Compound  Space group  Case  Theory  Remark  Ionization potential [eV]
C4H4BrAuN2O3 (0 0 1) surface  P2_1/c  from the bulk band edges  ML-r²SCAN+rVV10  -  6.51
K3Nb2Br9  P63/mmc  (10-10) surface, from the bulk band edges  ML-r²SCAN+rVV10  -  4.50
ZnSb2 (0 1 0) surface  Pna2_1  from the bulk band edges  ML-r²SCAN+rVV10  -  4.68
TaFeSr2O6 (1 1 1) surface  Fm-3m  from the bulk band edges  ML-r²SCAN+U  -  4.60
Fr2Na3Br5  C2/m  (401) surface, from the bulk band edges  ML-DFT-HSE06  -  6.36
Ta3YO9 (1 3 1) surface  C2/m  from the bulk band edges  ML-DFT-r2SCAN  -  7.05
Sn6ScAs5O19 (1 0 1) surface  P2_1/c  from the bulk band edges  ML-DFT-r2SCAN  -  5.77
Ba3MgO4  R-3c  (10-11) surface, from the bulk band edges  ML-DFT-r2SCAN  -  3.33
Zn7AuO16 (0 1 0) surface  P-1  from the bulk band edges  ML-DFT-HSE06  -  6.65
magnesium pyroarsenate (11-20) surface  R3  from the bulk band edges  ML-DFT-HSE06  -  9.77
BaNaPO4 (1 0 0) surface  Pnma  from the bulk band edges  ML-DFT-r2SCAN  -  4.87
BeCa2N2 (1 1 0) surface  I4/mmm  from the bulk band edges  ML-DFT-HSE06  -  3.96
AlZn2AgTe4 (1 1 0) surface  Pmn2_1  from the bulk band edges  ML-r²SCAN+rVV10  -  5.30
CeP2S6 (1 2 1) surface  P4_2/m  from the bulk band edges  ML-DFT-r2SCAN  -  6.37
SrMg2Sb2  P-3m1  (10-16) surface, from the bulk band edges  ML-r²SCAN+rVV10  -  3.98
Cs2EuC2O6 (10-14) surface  R-3m  from the bulk band edges  ML-DFT-HSE06  -  3.26
LiSiBO4  Amm2  (111) surface, from the bulk band edges  ML-DFT-r2SCAN  -  7.72
Cd4Mg12Se15 (1 1 0) surface  I-43m  from the bulk band edges  ML-r²SCAN+rVV10  -  5.94
Mg2Ta6O21Te2 (2 0 -1) surface  C2/m  from the bulk band edges  ML-DFT-r2SCAN  -  7.81
Zn2ScAlSe5  R3m  (10-14) surface, from the bulk band edges  ML-DFT-HSE06  -  5.92
CoTaO4  C2/m  (100) surface, from the bulk band edges  ML-DFT-HSE06  -  10.19
C6H12N2O6P2Ba2 (0 1 1) surface  P2_1/c  from the bulk band edges  ML-r²SCAN+rVV10  -  5.50
VAl3O4 (2 0 1) surface  Cmmm  from the bulk band edges  ML-r²SCAN+U  -  3.37
Ba3Sb2P4 (-1 1 2) surface  P-1  from the bulk band edges  ML-r²SCAN+rVV10  -  3.61
AlLiSiS4 (0 0 1) surface  I-4  from the bulk band edges  ML-r²SCAN+rVV10  -  7.25
Ni2GeP4O14 (0 0 1) surface  C2/c  from the bulk band edges  ML-DFT-HSE06  -  9.81
PbFCl-type NdSF (1 0 1) surface  -  from the bulk band edges  ML-DFT-HSE06  4f levels left out  6.63
CrGaMn2S4 (0 0 1) surface  P2_1/m  from the bulk band edges  ML-r²SCAN+rVV10  -  5.35
BeCaN2  C2/m  (001) surface, from the bulk band edges  ML-DFT-r2SCAN  -  2.83
AlGe3N5  Pmn21  (001) surface, from the bulk band edges  ML-DFT-r2SCAN  -  6.50
FeSn6H2O4N2·2H2O (1 1 0) surface  P-1  from the bulk band edges  ML-r²SCAN+rVV10  -  4.29